Estimated by a model fitted to DFT

La4Ti3O12 (10-14)/MgSe (100) interface by ML-estimated r2SCAN+rVV10 → work of separation 0.68 J/m²
F-43m GaSb(111)B on Pnma ThSe2(001) by ML-estimated r2SCAN+rVV10 → work of separation 0.97 J/m²
TiAl (101)/TiSi-ended Ti5Si3 (10−11) stack by ML-estimated r2SCAN+rVV10 (remark: this method has passed no lab check, and failed one on pairs that react) → work of separation 3.19 J/m²
VB2 (10-11)/Fe (110) interface by ML-estimated r2SCAN+rVV10 → work of separation 4.71 J/m²
Fm-3m Ag(111) on P2/c MgWO4(110) by ML-estimated r2SCAN+rVV10 (remark: this method failed a lab check: work of separation) → work of separation 0.48 J/m²
Im-3m Nb(100) on Cmcm YGe(001) by ML-estimated r2SCAN+rVV10 → work of separation 2.47 J/m²
LaSn3 (111)/KMnF3 (111) interface by ML-estimated r2SCAN+rVV10 (remark: this method failed a lab check: work of separation) → work of separation 1.1 J/m²
PdCoO2 (0001)/Ca3SnO (110) interface by ML-estimated r2SCAN+rVV10 (remark: this method failed a lab check: work of separation) → work of separation 3.69 J/m²
CaTi2O4 (001)/SnS (100) interface by ML-estimated r2SCAN+rVV10 (remark: this method failed a lab check: work of separation) → work of separation 1.03 J/m²
Ti5Si3 (10-11)/NiS (11-20) interface by ML-estimated r2SCAN+rVV10 → work of separation 3.69 J/m²
Pm-3m HoHg(100) on P42/mnm RuO2(110) by ML-estimated r2SCAN+rVV10 → work of separation 5.38 J/m²
Na (110)/TaC (001) stack by ML-estimated r2SCAN+rVV10 (remark: this method has passed no lab check, and failed one on pairs that react) → work of separation 0.93 J/m²
I4/mcm Cr5B3(001) on P-31m SrSb2O6(10-12) by ML-estimated r2SCAN+rVV10 (remark: this method failed a lab check: work of separation) → work of separation 2.96 J/m²
K2PtCl6 (110)/Pb3O4 (100) interface by ML-estimated r2SCAN+rVV10 → work of separation 0.32 J/m²
Im-3m Cr(100) on Pm-3n Nb3Te(110) by ML-estimated r2SCAN+rVV10 → work of separation 4.01 J/m²
cubic ZnS (100)/SbI3 (10-11) interface by ML-estimated r2SCAN+rVV10 → work of separation 0.38 J/m²
PdS2 (001)/ZrSe3 (001) interface by ML-estimated r2SCAN+rVV10 → work of separation 0.31 J/m²
ThTe (110)/K (100) interface by ML-estimated r2SCAN+rVV10 → work of separation 0.46 J/m²
Au (111)/Ni2B (112) stack by ML-estimated r2SCAN+rVV10 (remark: this method has passed no lab check, and failed one on pairs that react) → work of separation 3.13 J/m²
P4mm BaTiO3(110) on Pm-3m Rb3AuO(110) by ML-estimated r2SCAN+rVV10 → work of separation 0.59 J/m²
R-3 Mo3Te4(11-20) on Pm-3m BaNbO3(110) by ML-estimated r2SCAN+rVV10 → work of separation 0.81 J/m²
Cu3Sn (001)/Bi2TeO6 (110) interface by ML-estimated r2SCAN+rVV10 (remark: this method failed a lab check: work of separation) → work of separation 1.46 J/m²
I-42d CuBS2(101) on P63/mmc ScAl3C3(0001) by ML-estimated r2SCAN+rVV10 → work of separation 2.5 J/m²
Pnma Cr3C2(001) on Fm-3m KCl(100) by ML-estimated r2SCAN+rVV10 (remark: this method failed a lab check: work of separation) → work of separation 0.48 J/m²